Estimated by a model fitted to DFT

Crystal	Space group	System	Method	Result
4H-SiC	-	P on the C sublattice immediately neighbouring substitutional Pt on the Si site	estimated HSE06	binding energy evaluated at the conduction band's bottom 2.02 eV
wurtzite GaN	-	Na_i interstitial paired with a Na atom at an interstitial site	surrogate HSE06	stabilization energy of the pair in Na_i(+1) + Na_i(+1) → Na_i–Na_i(+2) -0.31 eV
corundum (Al2O3)	-	1NN complex of an interstitial O atom with the Sb_Al substitutional defect	ML-HSE06	fixed-charge binding energy for Sb_Al(+2) + O_i(-2) → Sb_Al–O_i(0) 2.63 eV
β-Ga2O3	-	P on O's site next to S on O's site	estimated HSE06	fixed-charge binding energy (q = +5) -0.13 eV
MgO	Fm-3m	complex of a bromine atom occupying an oxygen site and a hydrogen interstitial	ML-HSE06	binding energy, neutral complex from neutral partners 3.31 eV
bulk hexagonal BN	-	phosphorus at a boron site beside a B_N substitution	surrogate HSE06	binding energy (positive if they attract) (B_N(0) + P_B(+2) → B_N–P_B(+2)) 1.61 eV
bulk 2H-MoS2	-	Mg substituting for Mo immediately neighbouring one F atom in an interstitial position	surrogate HSE06	binding energy (positive if they attract) (Fermi level at the valence band's top) 1.04 eV
α-quartz SiO2	-	nearest-neighbor pair of beryllium in place of one silicon atom and a Ba_Si substitution	estimated HSE06	binding energy (Fermi level at mid-gap) 0.37 eV
diamond cubic Si	-	extra Cr atom between lattice sites adjacent to Se at a site normally held by Si	ML-HSE06	binding energy for Se_Si(0) + Cr_i(+1) → Se_Si–Cr_i(+1) 0.87 eV
monoclinic HfO2	-	W-on-Hf substitution as a nearest neighbour of an extra Ni atom between lattice sites	surrogate HSE06	fixed-charge binding energy for W_Hf(-3) + Ni_i(-1) → W_Hf–Ni_i(-4) 1.01 eV
zinc-blende InP	-	Ge on the In sublattice paired with a single Cu interstitial at nearest-neighbour distance	ML-predicted HSE06	binding energy, neutral complex from neutral partners -0.24 eV
In0.5Ga0.5As, with In and Ga in alternate (001) planes (the real alloy is mostly random)	-	Sn_In substitution next to an extra, interstitial Co atom	surrogate HSE06	binding energy (positive if they attract) (Sn_In(+1) + Co_i(+1) → Sn_In–Co_i(+2)) -0.34 eV
m-ZrO2	-	Cu_i-N_i pair	estimated HSE06	energy released by the reaction Cu_i(+1) + N_i(-2) → Cu_i–N_i(-1) 1 eV
cubic Y2O3	-	Cl atom at an interstitial site paired with a Cu_i interstitial	ML-predicted HSE06	binding energy of the +1 complex 0.58 eV
β-Si3N4	-	complex of a Ge atom occupying a Si site and P in place of one Si atom	ML-predicted HSE06	binding energy of the +1 complex 0.05 eV
zinc-blende GaAs	-	N interstitial beside Zr on the Ga site	ML-estimated HSE06	fixed-charge binding energy (q = +1) 0.43 eV
bixbyite In2O3	Ia-3	nearest-neighbor pair of a V_O vacancy and iron substituting for indium	ML-HSE06	binding energy (positive if they attract) (Fe_In(-1) + v_O(+2) → Fe_In–v_O(+1)) 1.36 eV
wurtzite AlN	P63mc	complex of a C interstitial and interstitial Mn	estimated HSE06	binding energy (positive if they attract) (C_i(0) + Mn_i(+1) → C_i–Mn_i(+1)) 2.07 eV
rhombohedral LaAlO3	-	Ge_La-S_O pair	surrogate HSE06	binding energy with the Fermi level at the valence band's top 0.65 eV
zinc-blende ZnS	F-43m	F_S-V_S complex	ML-HSE06	pair binding energy at total charge -1 0.66 eV
InGaZnO4	P2/m	Fe on In's site next to a vacancy of Ga, an ordered alloy	estimated HSE06	energy lowering upon pairing, Fe_In(+2) + v_Ga(0) → Fe_In–v_Ga(+2) 0.35 eV
zinc-blende SiGe	F-43m	extra, interstitial H atom beside a Co interstitial, an ordered alloy	surrogate HSE06	complex binding energy for total charge +2 -0.09 eV
zinc-blende ZnSe	-	Fe_Zn-N_Se pair	surrogate HSE06	charge-conserving binding energy for Fe_Zn(+1) + N_Se(-1) → Fe_Zn–N_Se(0) 0.74 eV
HfZrO4	Pc	Ba at a site normally held by Zr with the V_Hf defect as its nearest neighbour, an ordered alloy	surrogate HSE06	binding energy (attraction positive) for Ba_Zr(-2) + v_Hf(0) → Ba_Zr–v_Hf(-2) 2 eV